These calculated values have been blurred a little, so none is exact.

Evaluating the valence-band edge of BaSnF6 above that of Sr3GeO for R-3 BaSnF6(10-10) on Pnma Sr3GeO(010) with approximate r²SCAN+rVV10 with HSE06 band edges gives about -6.2 eV.
For the gallium-titanium pair (Ga(Si)–Ti(Si)) in 4H-SiC, the complex binding energy (Fermi energy at the conduction band edge, energy cost of separating the pair) expected from approximate HSE06 is about -0.09 eV.
Approximate HSE06 charge-state transition level (2+/+) referenced to the VBM for the nitrogen-tungsten pair (N(O)–W(In)) in monoclinic InGaZnO4 (P2/m, no. 10, long-range-ordered alloy): about 2.6 eV.
The short answer is that the approximate r2SCAN migration energy for two-dimensional diffusion in the (0 0 1) plane for migration of the Zn(Ga)–V(Ga) pair in wurtzite GaN (P6_3mc, no. 186, q=-4) (remark: The guest and the vacancy have formal charges of one sign, so they may repel, and be kept together only by the definition) is about 2.52 eV.
The table lists the approximate r2SCAN migration barrier for 3D diffusion for migration of the Si(Ir)–V(Ir) pair in fcc Ir (Fm-3m, no. 225) as about 1.8 eV.
